Compound; Method; Remark; Electron barrier [eV]
BP(110)/CaGe interface; ML-r2SCAN with HSE06 band edges; this method failed a lab check; 1.26
ZnO(0001)/TiB interface; ML-r2SCAN with HSE06 band edges; this method failed a lab check; -0.65
Ge(110)/YB12 interface; ML-r2SCAN with HSE06 band edges; this method failed a lab check; 0.47
AlGaN2(000-1)/ZrVSi interface; ML-r2SCAN with HSE06 band edges; this method failed a lab check; 1.94